Surrogate-model predictions

Compound & Case & Method & Remark & +2/+1 level relative to the VBM [eV] \\
\hline
4H-SiC & Ni atom at an interstitial site beside O replacing a C atom & ML-predicted HSE06 & shallow levels aren't counted & 1.47 \\